These calculated values have been blurred a little, so none is exact

[approximate HSE06] cubic Sc2O3, vacancy–fluorine defect pair (V_Sc–F_O) (remark: the host may rearrange around F_O–v_Sc(+1)): transition level (1+/2-) above E_v = 1.37 eV